Estimated by a model fitted to DFT

Task: estimate the ML-HSE06 hybrid DFT result for lithium in an interstitial position next to a niobium atom occupying a hafnium lattice site (Li_i–Nb_Hf) in monoclinic HfO2.
Answer: pair binding energy for Fermi level at the host's own trapped hole's level (energy cost of separating the pair) -0.09 eV

Q: What does surrogate HSE06 hybrid DFT give for O migration by the interstitial mechanism in C in Fd-3m (diamond-cubic, charge 0)?
A: The migration barrier is 3.69 eV.

Q: What does ML-HSE06 hybrid DFT give for nitrogen in an interstitial position next to a tungsten atom occupying a gallium lattice site (N_i–W_Ga) in zinc-blende GaAs?
A: The pair binding energy for neutral defects (energy cost of separating the pair) is 1.44 eV.

Task: estimate the ML-predicted HSE06 hybrid DFT result for a gallium atom occupying a silicon lattice site next to a gallium atom occupying a silicon lattice site (Ga_Si–Ga_Si) in zircon-type HfSiO4.
Answer: pair binding energy for Ga_Si′ + Ga_Si^{×} ⇌ (Ga_Si–Ga_Si)′ (energy cost of separating the pair) 0.23 eV

Q: What does ML-predicted HSE06 hybrid DFT give for a lanthanum atom occupying a silicon lattice site next to antisite carbon on the silicon sublattice (La_Si–C_Si) in 4H-SiC?
A: The pair binding energy for C_Si^{×} + La_Si^{×} ⇌ (C_Si–La_Si)^{×} (energy cost of separating the pair) is 1.2 eV.

Task: estimate the surrogate HSE06 hybrid DFT result for Cl_i migration in ZrSiO4 in No. 141 (zircon-type, q=+3).
Answer: migration barrier 1.23 eV

Q: What does ML-HSE06 hybrid DFT give for Sn on B's site next to interstitial H in h-BN in P63/mmc?
A: The pair binding energy for Sn_B^{•} + H_i′ ⇌ (Sn_B–H_i)^{×} (energy cost of separating the pair) is 3.03 eV.

Task: estimate the surrogate HSE06 hybrid DFT result for copper in an interstitial position next to a carbon atom occupying a sulfur lattice site (Cu_i–C_S) in zinc-blende ZnS in No. 216.
Answer: pair binding energy for Fermi level at the conduction band minimum (energy cost of separating the pair) 0.95 eV